Surrogate-model predictions for known or invented materials.

ML-r²SCAN run on Y2MgGeO6 (space group R3), at 300 K finished: lattice thermal conductivity κ_pure of isotopically pure material = 5.8 W m⁻¹ K⁻¹
ML-r2SCAN+U run on hexagonal MoReV2SrF18 (space group P63mc, no. 186), at 300 K finished: lattice thermal conductivity κ_pure of isotopically pure material = 0.87 W m⁻¹ K⁻¹
ML-r²SCAN run on monoclinic Ta2Ho2Ca3SrO12 (space group P21/c, no. 14), at 300 K finished: lattice thermal conductivity κ_pure of isotopically pure material = 2.21 W m⁻¹ K⁻¹
ML-r²SCAN run on triclinic PtP2O7 (space group P-1, no. 2), at 300 K finished: lattice thermal conductivity κ_pure of isotopically pure material = 9.2 W m⁻¹ K⁻¹
ML-r²SCAN run on hexagonal Bi3YHgSi3O13 (space group P63, no. 173), temperature: 300 finished: isotropic average of the lattice thermal conductivity tensor at 300 K without isotopic disorder (phonon Boltzmann equation, r2SCAN meta-GGA) = 1.10 W m⁻¹ K⁻¹
ML-r²SCAN run on Na3IrO4 (space group C2/m), at 300 K finished: lattice thermal conductivity κ_pure of isotopically pure material = 4.1 W m⁻¹ K⁻¹
ML-r²SCAN run on monoclinic Ba3AsP (space group P21/c, no. 14) finished: isotropic average of the lattice thermal conductivity tensor at 300 K without isotopic disorder (phonon Boltzmann equation, r2SCAN meta-GGA) = 0.77 W m⁻¹ K⁻¹
ML-r2SCAN+rVV10 run on Cs4Rb2Ta3Cu3Se12 (space group Fddd), at 300 K finished: lattice thermal conductivity κ_pure of isotopically pure material = 0.41 W m⁻¹ K⁻¹
ML-r²SCAN run on monoclinic Ag2Al2GeS3O3 (space group Cc, no. 9), at 300 K finished: lattice thermal conductivity κ_pure of isotopically pure material = 0.96 W m⁻¹ K⁻¹
ML-r2SCAN+rVV10 run on orthorhombic AgNa2As (space group Pnma, no. 62) finished: isotropic average of the lattice thermal conductivity tensor at 300 K without isotopic disorder (phonon Boltzmann equation, r2SCAN meta-GGA) = 1.29 W m⁻¹ K⁻¹
ML-r2SCAN+rVV10 run on monoclinic CuCeBr6 (space group C2/m, no. 12), at 300 K finished: lattice thermal conductivity κ_pure of isotopically pure material = 0.81 W m⁻¹ K⁻¹
ML-r2SCAN+rVV10 run on orthorhombic Zn2MgS3 (space group Cmc21, no. 36), temperature: 300 finished: isotropic average of the lattice thermal conductivity tensor at 300 K without isotopic disorder (phonon Boltzmann equation, r2SCAN meta-GGA) = 16.5 W m⁻¹ K⁻¹
ML-r²SCAN run on orthorhombic AgO2F (space group C2221, no. 20), at 300 K finished: lattice thermal conductivity κ_pure of isotopically pure material = 1.08 W m⁻¹ K⁻¹
ML-r²SCAN run on BaS4O13 (space group C2/c), at 300 K finished: lattice thermal conductivity κ_pure of isotopically pure material = 0.77 W m⁻¹ K⁻¹
ML-r²SCAN run on monoclinic C8H8N6NiS2 (space group P21/c, no. 14), at 300 K finished: lattice thermal conductivity κ_pure of isotopically pure material = 1.50 W m⁻¹ K⁻¹
ML-r²SCAN run on orthorhombic Mg2Ca6SrGe3S12 (space group Cmmm, no. 65), at 300 K finished: lattice thermal conductivity κ_pure of isotopically pure material = 2.01 W m⁻¹ K⁻¹
ML-r²SCAN run on trigonal Sn7Ti2Bi2Er9SmGe3O42 (space group P-3m1, no. 164), temperature: 300 finished: isotropic average of the lattice thermal conductivity tensor at 300 K without isotopic disorder (phonon Boltzmann equation, r2SCAN meta-GGA) = 1.95 W m⁻¹ K⁻¹
ML-r²SCAN run on triclinic Ga2CuGeO6 (space group P1, no. 1), at 300 K finished: lattice thermal conductivity κ_pure of isotopically pure material = 9.2 W m⁻¹ K⁻¹
ML-r²SCAN run on Cs3RbAg2As2 (space group Pm), temperature: 300 finished: isotropic average of the lattice thermal conductivity tensor at 300 K without isotopic disorder (phonon Boltzmann equation, r2SCAN meta-GGA) = 0.50 W m⁻¹ K⁻¹
ML-r²SCAN run on Ag3ScTe3 (space group R-3), at 300 K finished: lattice thermal conductivity κ_pure of isotopically pure material = 0.48 W m⁻¹ K⁻¹
ML-r²SCAN run on rhombohedral Hf8Ca3CN14 (space group R-3m, no. 166), at 300 K finished: lattice thermal conductivity κ_pure of isotopically pure material = 4.6 W m⁻¹ K⁻¹
ML-r²SCAN run on monoclinic AlBiSr2O5 (space group P21, no. 4), at 300 K finished: lattice thermal conductivity κ_pure of isotopically pure material = 1.58 W m⁻¹ K⁻¹
ML-r²SCAN run on hexagonal Fe9Ge5S4O34 (space group P-6, no. 174), temperature: 300 finished: isotropic average of the lattice thermal conductivity tensor at 300 K without isotopic disorder (phonon Boltzmann equation, r2SCAN meta-GGA) = 3.19 W m⁻¹ K⁻¹
ML-r2SCAN+U run on Li3Mn8O16 (space group Pm), at 300 K finished: lattice thermal conductivity κ_pure of isotopically pure material = 9.6 W m⁻¹ K⁻¹
ML-r2SCAN+rVV10 run on Pb7B4Te13 (space group P-1), temperature: 300 finished: isotropic average of the lattice thermal conductivity tensor at 300 K without isotopic disorder (phonon Boltzmann equation, r2SCAN meta-GGA) = 0.37 W m⁻¹ K⁻¹
ML-r²SCAN run on monoclinic SnTiRb2Cs6O8 (space group Pc, no. 7) finished: isotropic average of the lattice thermal conductivity tensor at 300 K without isotopic disorder (phonon Boltzmann equation, r2SCAN meta-GGA) = 0.47 W m⁻¹ K⁻¹
ML-r2SCAN+rVV10 run on monoclinic OsAsS (space group P21, no. 4) finished: isotropic average of the lattice thermal conductivity tensor at 300 K without isotopic disorder (phonon Boltzmann equation, r2SCAN meta-GGA) = 35 W m⁻¹ K⁻¹
ML-r²SCAN run on AgNbO3 (space group P2/c), at 300 K finished: lattice thermal conductivity κ_pure of isotopically pure material = 1.70 W m⁻¹ K⁻¹
ML-r2SCAN+U run on Bi2MoSbO8 (space group Cmmm), at 300 K finished: lattice thermal conductivity κ_pure of isotopically pure material = 5.6 W m⁻¹ K⁻¹
ML-r2SCAN+U run on rhombohedral Cu6TmSr7O18 (space group R-3, no. 148), at 300 K finished: lattice thermal conductivity κ_pure of isotopically pure material = 1.90 W m⁻¹ K⁻¹
ML-r²SCAN run on monoclinic Nb3NaO8 (space group P21/c, no. 14) finished: isotropic average of the lattice thermal conductivity tensor at 300 K without isotopic disorder (phonon Boltzmann equation, r2SCAN meta-GGA) = 2.85 W m⁻¹ K⁻¹
ML-r²SCAN run on CaGd2BeO5 (space group Pna21) finished: isotropic average of the lattice thermal conductivity tensor at 300 K without isotopic disorder (phonon Boltzmann equation, r2SCAN meta-GGA) = 2.41 W m⁻¹ K⁻¹